ML estimates

## Hf3AlFe4Ru8 [I-42m]
ML-DFT-r2SCAN results
plasma frequency: 3.24 eV

## Pd4Ag3Hg [P-3]
ML-DFT-r2SCAN results
plasma frequency: 5.15 eV

## AlZrCa2 [R3m, No. 160]
ML-r²SCAN+rVV10 results
plasma frequency: 2.42 eV

## La5Cu3C [P63/mcm]
ML-DFT-r2SCAN results
plasma frequency: 2.35 eV

## In9Zr2Fe [P4/mmm, No. 123]
ML-DFT-r2SCAN results
plasma frequency: 3.64 eV

## RhMo2Ta3 [Cmmm, No. 65]
ML-DFT-r2SCAN results
plasma frequency: 4.11 eV

## V6CrMn2 [C2/m]
ML-DFT-r2SCAN results
plasma frequency: 4.19 eV

## Cr3Mg3O8 [R-3m, No. 166]
ML-r²SCAN+U results
plasma frequency: 0.69 eV

## Pt2PSe2 [P63/mmc, No. 194]
ML-r²SCAN+rVV10 results
plasma frequency: 3.92 eV

## AlNiBa2 [P4/mmm, No. 123]
ML-DFT-r2SCAN results
plasma frequency: 3.23 eV

## Mn3Mg4Ba2Sb [P-4m2, No. 115]
ML-DFT-r2SCAN results
plasma frequency: 2.04 eV

## CrMoN [R3m]
ML-DFT-r2SCAN results
plasma frequency: 3.26 eV